tetragonal MnAu4Al in P4/mmm; ML-DFT (r2SCAN); density of states at the Fermi energy: 0.272 per eV per atom
Sr2Ag2Sn3 in Cmcm; ML-DFT (r2SCAN); density of states at the Fermi energy: 0.371 per eV per atom
tetragonal Sr5Cr4Zn in P4/mmm; ML-DFT (r2SCAN); density of states at the Fermi energy: 0.588 per eV per atom
monoclinic Ca4LaAg2 in P21/m; ML-DFT (r2SCAN); density of states at the Fermi energy: 0.88 per eV per atom